Within ML-r2SCAN, CaCrIn5 (P4/mmm) is found to have an unscreened Drude ħω_p of 5.17 eV.